Approximate values from a learned model (not calculations)

We ran ML-DFT-PBEsol on Cu2Ga5Tb2Ge4 (C2/m) (remark: 4f levels left out) and found that its predicted electronic band gap is 0.00 eV. When SnSc4Te2Se (P2/m) is calculated with ML-r²SCAN+rVV10, the predicted electronic band gap is 0.00 eV.